Machine-learning estimates, not calculations

ML-estimated r2SCAN run on ZnSe in F-43m, migration of interstitial Mo, zinc-blende, charge +1 finished: activation energy for migration = 0.66 eV
surrogate r2SCAN run on orthorhombic YF3, interstitial Sr in charge state +2 finished: migration energy = 1.55 eV